Properties predicted by machine learning for materials that may not exist (not calculations):

- Pt6Cu4Zn in #64: ML-PBEsol K0 225 GPa
- Ga8Sc5Hf5 in #193: ML-r2SCAN K0 101 GPa